Surrogate-model predictions

Q: What does ML-predicted HSE06 give for the lanthanum–silver complex (LaSi–AgSi) in orthorhombic Si2N2O [Cmc21]?
A: The binding energy (positive if they attract) (Fermi level at the valence band's top) is 0.83 eV.

Q: What does ML-HSE06 give for the niobium–fluorine complex (NbY–FO) in cubic Y2O3 [Ia-3]?
A: The binding energy (positive if they attract) (F_O(-1) + Nb_Y(0) → F_O–Nb_Y(-1)) is 0.41 eV.

Q: What does estimated HSE06 give for the selenium–nitrogen complex (SeO–NO) in B4 ZnO?
A: The binding energy (positive if they attract) (N_O(+1) + Se_O(0) → N_O–Se_O(+1)) is 0.82 eV.

Task: estimate the ML-HSE06 result for interstitial F next to interstitial Mn in CaF2 [Fm-3m].
Answer: binding energy (positive if they attract) (F_i(-1) + Mn_i(+1) → F_i–Mn_i(0)) 0.8 eV

Q: What does ML-predicted HSE06 give for the molybdenum–aluminum complex (MoGa–AlGa) in monoclinic Ga2O3?
A: The binding energy (positive if they attract) (Al_Ga(0) + Mo_Ga(+1) → Al_Ga–Mo_Ga(+1)) is -0.02 eV.

Q: What does ML-estimated HSE06 give for the nickel–arsenic complex (Ni_i–As_C) in cubic C [Fd-3m]?
A: The binding energy (positive if they attract) (Fermi level at the valence band's top) is -1.26 eV.

Task: estimate the ML-predicted HSE06 result for vanadium at an interstitial site neighboring vanadium at an interstitial site in m-HfO2.
Answer: binding energy (positive if they attract) (vanadium_i(+3) + vanadium_i(+3) → vanadium_i–vanadium_i(+6)) -1.6 eV

Q: What does surrogate HSE06 give for the tin–beryllium complex (SnGa–BeGa) in zinc-blende GaP?
A: The binding energy (positive if they attract) (Fermi level at the valence band's top) is 0.39 eV.

Task: estimate the ML-estimated HSE06 result for the cadmium–iodine complex (Cd_i–I_Te) in sphalerite-type CdTe.
Answer: binding energy (positive if they attract) (Fermi level at the conduction band's bottom) 0.26 eV

Task: estimate the ML-estimated HSE06 result for the lithium–calcium complex (Li_i–Ca_Al) in wurtzite AlN.
Answer: binding energy (positive if they attract) (between neutral defects) 5.43 eV

Task: estimate the ML-HSE06 result for the beryllium–boron complex (BeSi–BSi) in α-quartz SiO2.
Answer: binding energy (positive if they attract) (B_Si(-1) + Be_Si(0) → B_Si–Be_Si(-1)) 1.43 eV

Task: estimate the estimated HSE06 result for the sodium–silicon complex (Na_i–Si_Ga) in cubic GaAs.
Answer: binding energy (positive if they attract) (Si_Ga(+1) + Na_i(+1) → Si_Ga–Na_i(+2)) -0.37 eV

Task: estimate the surrogate HSE06 result for the indium–silver complex (In_i–Ag_In) in cubic In2O3.
Answer: binding energy (positive if they attract) (Fermi level at the host's own trapped hole's level) 1 eV

Task: estimate the surrogate HSE06 result for the calcium–carbon complex (CaHf–CO) in monoclinic ordered Hf0.5Zr0.5O2 [Pc] (an ordered alloy).
Answer: binding energy (positive if they attract) (Fermi level at mid-gap) 2.07 eV

Task: estimate the estimated HSE06 result for the cobalt–cobalt complex (Co_i–Co_i) in diamond cubic Si.
Answer: binding energy (positive if they attract) (Fermi level at the valence band's top) -0.26 eV

Q: What does ML-estimated HSE06 give for Al on W's site next to Li on W's site in 2H-WSe2 [P63/mmc]?
A: The binding energy (positive if they attract) (Al_W(-2) + Li_W(-1) → Al_W–Li_W(-3)) is 0.33 eV.

Q: What does ML-predicted HSE06 give for the antimony–silver complex (SbSi–AgGe) in zinc-blende Si0.5Ge0.5 (an ordered alloy)?
A: The binding energy (positive if they attract) (Ag_Ge(0) + Sb_Si(+1) → Ag_Ge–Sb_Si(+1)) is 0.38 eV.

Q: What does surrogate HSE06 give for Ag on Ge's site next to N on Ge's site in diamond-cubic Ge [Fd-3m]?
A: The binding energy (positive if they attract) (between neutral defects) is 1.76 eV.

Task: estimate the surrogate HSE06 result for the phosphorus–carbon complex (PN–CN) in β-Si3N4.
Answer: binding energy (positive if they attract) (Fermi level at mid-gap) 0.12 eV

Q: What does ML-HSE06 give for the beryllium–tantalum complex (Be_i–Ta_Ga) in wurtzite GaN [P63mc]?
A: The binding energy (positive if they attract) (Ta_Ga(0) + Be_i(+2) → Ta_Ga–Be_i(+2)) is 0.53 eV.

Task: estimate the estimated HSE06 result for Mg on Ge's site next to Si on O's site in rutile GeO2 [P42/mnm].
Answer: binding energy (positive if they attract) (Mg_Ge(-2) + Si_O(-1) → Mg_Ge–Si_O(-3)) -0.99 eV

Q: What does ML-predicted HSE06 give for the zirconium–sulfur complex (ZrO–SO) in monoclinic ZrO2 [P21/c]?
A: The binding energy (positive if they attract) (S_O(0) + Zr_O(+2) → S_O–Zr_O(+2)) is 1.14 eV.

Task: estimate the ML-estimated HSE06 result for the hydrogen–copper complex (H_i–Cu_i) in cubic ZnSe.
Answer: binding energy (positive if they attract) (between neutral defects) 2.24 eV

Q: What does surrogate HSE06 give for Si on Zn's site next to a vacancy of O in InGaZnO4 [P2/m] (an ordered alloy)?
A: The binding energy (positive if they attract) (Si_Zn(+2) + v_O(+2) → Si_Zn–v_O(+4)) is -1.07 eV.